glassy La–Si–B–O (20 at.% La, 14.5 at.% Si, 2.6 at.% B and 62.9 at.% O) by ML-r²SCAN+rVV10 (remark: a learned potential made the glass) => density 4.85 g/cm³
glassy TiBPN (atomic ratio Ti:B:P:N = 27:16:26:31) by ML-DFT (r2SCAN) (remark: a learned potential made the glass) => density 3.63 g/cm³
glassy AsS (atomic ratio As:S = 45:55) by ML-r²SCAN+rVV10 (remark: a learned potential made the glass) => density 3.22 g/cm³
glassy TiGeTe (atomic ratio Ti:Ge:Te = 10:17:73) by ML-r²SCAN+rVV10 (remark: a learned potential made the glass) => density 5.35 g/cm³
amorphous Ag46Ge17Te37 by ML-r²SCAN+rVV10 (remark: a learned potential made the glass) => density 7.24 g/cm³
glassy GeTeS (atomic ratio Ge:Te:S = 14:23:63) by ML-r²SCAN+rVV10 (remark: a learned potential made the glass) => density 3.38 g/cm³
glassy Si–Y–Al–O–N (27.4 at.% Si, 10.2 at.% Y, 3.3 at.% Al, 27.2 at.% O and 31.9 at.% N) by ML-r²SCAN+rVV10 (remark: a learned potential made the glass) => density 3.57 g/cm³
glassy InAsSe (atomic ratio In:As:Se = 5:19:76) by ML-r²SCAN+rVV10 (remark: a learned potential made the glass) => density 4.48 g/cm³
amorphous Te0.57Sb0.23Si0.2 by ML-r²SCAN+rVV10 (remark: a learned potential made the glass) => density 5.01 g/cm³
glassy Si–B–O–N (25.8 at.% Si, 12.7 at.% B, 43 at.% O and 18.4 at.% N) by ML-r²SCAN+rVV10 (remark: a learned potential made the glass) => density 2.29 g/cm³
amorphous Ge30Se62S8 by ML-r²SCAN+rVV10 (remark: a learned potential made the glass) => density 3.94 g/cm³
glassy In–Zn–Ga–O (29.3 at.% In, 9.2 at.% Zn, 3.3 at.% Ga and 58.2 at.% O) by ML-r²SCAN+rVV10 (remark: a learned potential made the glass) => density 6.56 g/cm³
amorphous Hf63Al25Ba12 oxide by ML-r²SCAN+rVV10 (remark: a learned potential made the glass) => density 7.54 g/cm³
amorphous Ni63Ca25B12 oxynitride with 44% N by ML-r²SCAN+rVV10 (remark: a learned potential made the glass) => density 4.36 g/cm³
glassy Si–B–Ca–O–N (28.9 at.% Si, 4.3 at.% B, 2.9 at.% Ca, 57.5 at.% O and 6.4 at.% N) by ML-r²SCAN+rVV10 (remark: a learned potential made the glass) => density 2.34 g/cm³
glassy Zr–La–Si–O (18.7 at.% Zr, 11.3 at.% La, 5.3 at.% Si and 64.8 at.% O) by ML-r²SCAN+rVV10 (remark: a learned potential made the glass) => density 5.36 g/cm³
a-FeNiHf (atomic ratio Fe:Ni:Hf = 77:15:8) by ML-DFT (r2SCAN) (remark: a learned potential made the glass) => density 8.75 g/cm³
a-CoZrNi (atomic ratio Co:Zr:Ni = 41:31:28) by ML-DFT (r2SCAN) (remark: a learned potential made the glass) => density 8.07 g/cm³
glassy GaSiSe (atomic ratio Ga:Si:Se = 34:16:50) by ML-r²SCAN+rVV10 (remark: a learned potential made the glass) => density 4.40 g/cm³
amorphous Ni47Ba33Si20 oxide by ML-r²SCAN+rVV10 (remark: a learned potential made the glass) => density 4.91 g/cm³
amorphous Hf44Sr36Fe12Nb8 oxide by ML-r²SCAN+rVV10 (remark: a learned potential made the glass) => density 6.61 g/cm³
glassy Si–Sr–Al–O–N (29.8 at.% Si, 4.6 at.% Sr, 3.8 at.% Al, 45.8 at.% O and 16.1 at.% N) by ML-r²SCAN+rVV10 (remark: a learned potential made the glass) => density 2.85 g/cm³
amorphous Zr21Se79 by ML-r²SCAN+rVV10 (remark: a learned potential made the glass) => density 4.68 g/cm³
amorphous Hf85Si15 oxide by ML-r²SCAN+rVV10 (remark: a learned potential made the glass) => density 8.41 g/cm³
amorphous Hf38Mg36Ti26 oxide by ML-r²SCAN+rVV10 (remark: a learned potential made the glass) => density 6.20 g/cm³
glassy MoNbCoS (atomic ratio Mo:Nb:Co:S = 76:12:6:6) by ML-DFT (r2SCAN) (remark: a learned potential made the glass) => density 9.41 g/cm³
glassy Ge–Si–O (24.7 at.% Ge, 8.7 at.% Si and 66.7 at.% O) by ML-r²SCAN+rVV10 (remark: a learned potential made the glass) => density 3.26 g/cm³
glassy Zn–In–Al–O (27.3 at.% Zn, 14.5 at.% In, 3.6 at.% Al and 54.5 at.% O) by ML-r²SCAN+rVV10 (remark: a learned potential made the glass) => density 5.88 g/cm³
glassy Ta–In–Mg–O (19.8 at.% Ta, 10.4 at.% In, 2.3 at.% Mg and 67.5 at.% O) by ML-r²SCAN+rVV10 (remark: a learned potential made the glass) => density 7.44 g/cm³
glassy AlSe9 by ML-r²SCAN+rVV10 (remark: a learned potential made the glass) => density 4.09 g/cm³
glassy Mg–La–Na–O (30.4 at.% Mg, 11.3 at.% La, 7.4 at.% Na and 51 at.% O) by ML-r²SCAN+rVV10 (remark: a learned potential made the glass) => density 4.00 g/cm³
amorphous Mo77Co15B5Al3 by ML-DFT (r2SCAN) (remark: a learned potential made the glass) => density 9.50 g/cm³